All values below are estimates from a machine-learned model of what the named method would give, not calculations or measurements. Some random noise has been added.

The entry for Lu0.8Ti0.2O1.6 on Si(100) with substitutional beryllium on the Si site at the interface (remark: an idealized interface; a learned potential made the glass) records the ML-estimated DFT-r2SCAN segregation energy per atom (most stable interface position minus a position inside the semiconductor) as -1.1 eV.
When Br at the O position next to a Mo interstitial defect in corundum (Al₂O₃) is treated with ML-estimated DFT-HSE06, the association energy (neutral pair from neutral constituents, energy released on pairing) is -0.6 eV.
In the ML-estimated DFT-HSE06 description of Sb on Te's site next to interstitial Li in zinc-blende CdTe (F-43m), the pairing energy (energy released on pairing) for neutral pair from neutral constituents is 1.62 eV.
For the binding energy (positive if they attract) (between neutral defects) of the complex formed by nitrogen in an interstitial position and hydrogen in an interstitial position in rhombohedral LaAlO3 (R-3c), ML-estimated DFT-HSE06 yields 4.4 eV.
As for the phosphorus-on-Si substitution placed at the YGa6 (relaxed from COD 1523759)-on-Si(100) interface (remark: an idealized interface), the interfacial dopant segregation energy with ML-estimated DFT-r2SCAN comes out at about -1.0 eV.
Note that the ML-estimated DFT-r2SCAN dopant segregation energy (best interface site relative to the semiconductor interior, negative if the interface is preferred) for HfGe on Si(100) with substitutional arsenic at the interface (remark: an idealized interface) is -0.82 eV.
The ML-estimated DFT-HSE06 functional places the complex binding energy (positive = bound) for neutral defects for a magnesium–antimony defect pair (Mg$_{Si}$–Sb$_{C}$) in 4H-SiC at about 3.4 eV.
With ML-estimated DFT-r2SCAN, the interface segregation energy for the manganese interstitial at the Mo3Si/Si(111) interface (remark: an idealized interface) is about -1.2 eV.
Applied to the Ge-Zn pair (Ge_Si–Zn_Si) in 4H-silicon carbide, ML-estimated DFT-HSE06 gives the pairing energy (> 0 is attractive) for neutral pair from neutral constituents as 0.3 eV.
